# ML estimates for known or invented materials (not first-principles results)

With ML-DFT (r2SCAN), we obtain for an AgKI<sub>2</sub>(211) slab in I4/mcm an ionization potential of 5.5 eV.
With ML-r2SCAN+rVV10 with HSE06 band edges, we obtain for S vacancy in K2CeMgS4 in P2/m (in the growth that favours it most) (remark: further charges may be stable) a formation energy with Fermi level in mid gap of 0.4 eV.